Crystal, Space group, System, Functional, Remark, Result
Tl3Mg2CdF9, P-3m1, -, ML-HSE06, -, estimated electronic band gap 5.30 eV
P21/m Y2S3(10-1) on Cmc21 Si2N2O(110), -, -, ML-r²SCAN+rVV10 with HSE06 band edges, -, Ev(Y2S3) - Ev(Si2N2O) 1.01 eV
orthorhombic Ag2 La1 Sb2, Cmcm, -, ML-r²SCAN+rVV10, -, plasma frequency 4.23 eV
hexagonal Al1 Be1 La3 Se7, P63, Al_Be center, ML-r²SCAN with HSE06 band edges, further charges may be stable, (1+/0) defect level above the top of the valence band 2.51 eV
triclinic Be2 Bi1 Lu1 O5, P1, (011)-oriented surface, ML-r2SCAN, -, ionization potential (IP) 5.66 eV
orthorhombic Ba1 Ca1 Ga3, Cmcm, -, ML-r2SCAN, -, bulk modulus B0 38.8 GPa
CoSi2(111) contact to monolayer PdSe2, -, -, ML-r²SCAN+rVV10, -, rigid work of separation 2.07 J m-2
monoclinic As39 Cd1 In39 O1, Pm, (001)-oriented surface, ML-RPBE, -, "OH adsorption energy using the revised PBE functional of Hammer, Hansen and Nørskov 0.38 eV"
orthorhombic Ga2 Ni8 P1, Immm, -, ML-r2SCAN, -, shear modulus G 71 GPa
trigonal Cl2 I1 K3, P-3m1, -, ML-r²SCAN+rVV10, -, formation energy per atom -2.08 eV atom⁻¹
K(NO3)2, C2/c, -, ML-r2SCAN, -, shear modulus G 5.9 GPa
Pt(001)/YF3(001) stack, -, -, ML-r²SCAN+rVV10 with HSE06 band edges, -, Schottky barrier height for electrons 5.38 eV
rhombohedral O6 Ti1 V2 Zr1, R3, -, ML-r²SCANh, -, low-frequency dielectric constant 20.7
orthorhombic Ag1 Ga2 K1 S6 Zr1, Cmcm, -, ML-HSE06, -, optical dielectric constant 5.38
amorphous C32H40Ge28 (ρ = 2.321 g/cm³), -, -, ML-r²SCAN+rVV10, a learned potential made the glass, Young's modulus (Y) 144 GPa
amorphous 69.9SnO2–20.5Na2O–9.6GeO2 (mol%), -, -, ML-r²SCAN+rVV10, a learned potential made the glass, formation energy -1.82 eV atom⁻¹
cubic Cu7 Pt4 Ti1 W4, Fm-3m, -, ML-r2SCAN, -, estimated electronic band gap 0.00 eV
Sc2PtGa2, P4/mbm, -, ML-r2SCAN, -, plasma frequency 3.38 eV
tetragonal Hf6 In1 Zn1, P4/mmm, -, ML-r2SCAN, -, bulk modulus B0 111 GPa
rhombohedral O9 Sc4 Sr3, R32, "(11-23)-oriented surface, from the bulk band edges", ML-HSE06, -, ionization potential (IP) 5.29 eV
LiCo2O4 spinel, -, -, ML-r2SCAN, -, estimated electronic band gap 0.00 eV
amorphous 60.8SnO2–17Ga2O3–22.2ZnO (mol%), -, -, ML-r²SCAN+rVV10, a learned potential made the glass, mass density ρm 6.15 g/cm^3
rhombohedral Co2 In4 N7 Ni1 W4, R3m, (11-20)-oriented surface, ML-r2SCAN, -, work function Φ 4.39 eV
"InP(100) [F-43m]/ZnSe(110) [F-43m] heterojunction, lattice match 2", -, -, ML-r²SCAN+rVV10 with HSE06 band edges, -, Ev(InP) - Ev(ZnSe) 0.35 eV